Learned estimates of DFT results (not simulated directly):

With ML-r2SCAN, we obtain for ZnCuH₁₀C₁₆O₁₀ (No. 1) an electronic permittivity by r2SCAN of 2.99.